Estimates, from a fitted model

# ML-estimated bulk modulus B [GPa]; ML-estimated shear modulus [GPa]; ML-estimated formation enthalpy [eV/atom]; ML-estimated Debye temperature [kelvin]
WCaZr3H4N8 is 113 52 -0.99 430
SnIrO3 is 206 74 -1.30 380
Lu0.92Ce0.08VO4 is 143 54 -3.14 410
Cd3Se2 is 44.2 16.5 -0.44 170
Ba3MnSi2NiO9 is 103 47.3 -2.95 400
SbSCl3F6 is 9.4 4.49 -1.54 150
K2O3 is 30.9 11.8 -1.09 280
Sc2Ca2B4O11 is 124 62 -3.26 640
HfIr is 213 59 -0.98 230
Ru3YB (P4mm, tetragonal) is 207 85 -0.37 360
TaPIr is 261 97 -0.76 300
DyV2 is 83 22.6 0.04 200
SrTePdO6 is 95 44.7 -1.55 360
Tl3SnF5 is 19.3 8.9 -1.94 140
H3La0.65Nd0.35 is 69 43.8 -0.61 390
Ir5C4 is 301 111 0.19 330